Machine-learning estimates (not simulated directly).

ML-r²SCAN with HSE06 band edges gives the Ti2Pd3/AlN (000-1) metal-semiconductor junction (remark: this method failed a lab check) a Schottky barrier Φn of 2.35 eV.
ML-r²SCAN with HSE06 band edges predicts that the V2Ga5/SiGe (110) metal-semiconductor junction (remark: this method failed a lab check) has a Schottky barrier Φn of 0.71 eV.
ML-r²SCAN with HSE06 band edges predicts that the CuGa2/SiGe (100) metal-semiconductor junction (remark: this method failed a lab check) has a Schottky barrier Φn of 0.79 eV.
ML-r²SCAN with HSE06 band edges gives the Ti3Cu4/3C-SiC (100) metal-semiconductor junction (remark: this method failed a lab check) a Schottky barrier Φn of 0.21 eV.